Sr2CrSbO6 (space group I4/m) was studied in ML-r²SCAN+U shifted to the HSE06 gap, where its birefringence value (Δn) at λ = 589 nm equals 0.0122.
Sr2ZnI6 (space group #2) was studied in ML-r²SCAN+rVV10 shifted to the HSE06 gap, where its birefringence value (Δn) at λ = 589 nm equals 0.057.
YAl2BTe6 (space group #15) was studied in ML-r²SCAN shifted to the HSE06 gap, where its birefringence value (Δn) at λ = 589 nm equals 0.40.
Rb2NaPaSe4 (space group P2/m) was studied in ML-r²SCAN+rVV10 shifted to the HSE06 gap, where its birefringence value (Δn) at λ = 589 nm equals 0.36.
Within ML-r²SCAN shifted to the HSE06 gap, RbNaCrO4 (space group #159) is found to have a birefringence value (Δn) at λ = 589 nm of 0.0103.
Within ML-r²SCAN shifted to the HSE06 gap, Sr2SnAs4PtO16 (space group #16) is found to have a birefringence value (Δn) at λ = 589 nm of 0.047.
CuNiAs2O7 (space group #8) was studied in ML-r²SCAN+U shifted to the HSE06 gap, where its birefringence value (Δn) at λ = 589 nm equals 0.097.
Within ML-r²SCAN+rVV10 shifted to the HSE06 gap, Cs2NaN (space group #194) is found to have a birefringence value (Δn) at λ = 589 nm of 0.35.
Cs5Rb35I32BrCl7 (space group #15) was studied in ML-r²SCAN shifted to the HSE06 gap + SOC, where its birefringence value (Δn) at λ = 589 nm equals 0.0020.
Rb3Cu3Ta2S8 (space group P63/mmc) was studied in ML-r²SCAN+rVV10 shifted to the HSE06 gap, where its birefringence value (Δn) at λ = 589 nm equals 0.247.
Ba2ScNiSb3OsO10 (space group P1) was studied in ML-r²SCAN+U shifted to the HSE06 gap, where its birefringence value (Δn) at λ = 589 nm equals 0.243.
Within ML-r²SCAN shifted to the HSE06 gap + SOC, PbGa2Br8 (space group #12) is found to have a birefringence value (Δn) at λ = 589 nm of 0.106.